Learned estimates of DFT results for real and hypothetical materials (not calculations):

Calculations on a two-layer TaOsS₄ slab with ML-r2SCAN+rVV10 (remark: this method failed a lab check) yield a work of separation of 0.362 J/m². Calculations on a TaMoN/Si (110) Schottky contact, with segregated S with ML-r2SCAN with HSE06 band edges (remark: this method failed a lab check) yield an electron barrier of 0.39 eV. With ML-r2SCAN+rVV10 with HSE06 band edges, we obtain for monoclinic TaON (100) covered by orthorhombic Bi₂Al₄O₉ (100) a valence offset (film less substrate) of 1.50 eV. Calculations on the point defect Li_Zn in ZnSe (zinc selenide) (space group #186) with ML-HSE06 hybrid DFT (remark: further charges may be stable) yield a transition level above valence band (0/-1) of 0.09 eV. With an ML model of a dielectric-dependent hybrid + SOC, we obtain for β-Al0.5In0.5GaO3/β-In0.25Ga1.75O3 on β-Al1.25Ga0.75O3(001) (remark: this method failed a lab check) an electron barrier from the first layer into the second of -0.08 eV. Calculations on the (Sn_S + S_Sn) defect complex in BaSn₃S₄ (space group #63) (charge: 0) with ML-r2SCAN meta-GGA yield an energy to exchange two nearby atoms of 2.84 eV. Calculations on CaMgAl₄C₄ (space group #10) with ML-r2SCAN meta-GGA yield a shear modulus of 108 GPa. Calculations on the (0001) surface of Ge3Bi2S6 (space group R-3m) with ML-r2SCAN+rVV10 yield an ionization potential of 5.89 eV. With ML-r2SCAN meta-GGA, we obtain for the (110) surface of MgIn2Sn5 (space group Imm2) a surface energy of 0.36 J/m2. With an ML model of a dielectric-dependent hybrid + SOC, we obtain for the β-AlGa₀.₅In₀.₅O₃/β-In₂O₃ interface grown on β-Ga₂O₃(010) (remark: this method failed a lab check) an electron barrier from the first layer into the second of -1.52 eV. With ML-r2SCAN with HSE06 band edges, we obtain for an YRh₂/ZnSe (001) Schottky contact (remark: this method failed a lab check) an electron barrier of 0.62 eV. With ML-r2SCAN+rVV10, we obtain for (TiO₂)₀.₈₆(WO₃)₀.₁₄ glass (remark: a learned potential made the glass) a Young's modulus of 101 GPa. With ML-r2SCAN+rVV10, we obtain for (SiO₂)₀.₅₅(K₂O)₀.₁₇(TiO₂)₀.₂₈₁ glass (remark: a learned potential made the glass) a Young's modulus of 45.5 GPa. Calculations on TaTi₄Rh(21-1) (space group #15) with ML-r2SCAN meta-GGA yield a work function of 3.72 eV. Calculations on MgAlPO (space group Imm2) with ML-r2SCAN+rVV10 (remark: without LO-TO splitting) yield a highest zone-center phonon of 653 cm-1. Calculations on Sr₂ZnSbAs (space group #36) with ML-r2SCAN meta-GGA yield a mean linear thermal expansion at 300 K of 14.6 ppm/K. With ML-r2SCAN meta-GGA, we obtain for Fe2MnSi (space group Fm-3m) a mean linear thermal expansion at 300 K of 9.4 ppm/K. Calculations on LaHo3S6 (space group C2/c) with ML-r2SCAN+D4 yield a shear modulus of 34.4 GPa. With ML-r2SCAN+rVV10 with HSE06 band edges, we obtain for hexagonal MoS₂ (0001) covered by cubic CdF₂ (110) a valence offset (film less substrate) of -2.96 eV. Calculations on Y2Mn2O5 (space group P-3m1) with ML-r2SCAN+U yield a hole mass of 3.6 m_e. With ML-r2SCAN meta-GGA, we obtain for SP₄ (space group #9) an electronic permittivity by r2SCAN of 7.32. With an ML model of a dielectric-dependent hybrid + SOC, we obtain for the β-Al₀.₅In₀.₂₅Ga₁.₂₅O₃/β-AlGaO₃ interface grown on β-Al₁.₅Ga₀.₅O₃(−201) (remark: this method failed a lab check) an electron barrier from the first layer into the second of 0.72 eV. Calculations on the point defect Va_Ac× in Ac₄NiS₃ (space group #65) (μ_Ac at the Ac-rich limit) with ML-r2SCAN+rVV10 yield a formation energy of 2.76 eV. Calculations on HfSiO₄ with an Ag₃Zn metal gate, interfacial oxygen 4.5 nm⁻² with ML-r2SCAN meta-GGA (remark: a learned potential made the glass) yield a unrelaxed work of separation of 2.11 J/m².